Learned estimates of DFT results for materials that may not exist (not simulated directly).

ML-r2SCAN+rVV10 run on MnTi4Te8 (C2/m) finished: plasma frequency ωp = 1.7 eV
ML-r2SCAN meta-GGA run on Al7Cr12Ge16O (I-4m2) finished: plasma frequency ωp = 1.5 eV
ML-r2SCAN+rVV10 run on Cs2NaCrS4 (Fddd) finished: plasma frequency ωp = 0.5 eV
ML-r2SCAN meta-GGA run on Er2InSi2 (P4/mbm) finished: plasma frequency ωp = 3.7 eV
ML-r2SCAN meta-GGA run on AgAuSn4 (I-4m2) finished: plasma frequency ωp = 6.8 eV
ML-r2SCAN+rVV10 run on Sc2YAs3 (I4/mmm) finished: plasma frequency ωp = 2.2 eV
ML-r2SCAN meta-GGA run on MnPd4In6 (I-42m) finished: plasma frequency ωp = 3.7 eV
ML-r2SCAN meta-GGA run on Ti16Ga10Mo3Rh3 (R3m) finished: plasma frequency ωp = 1.4 eV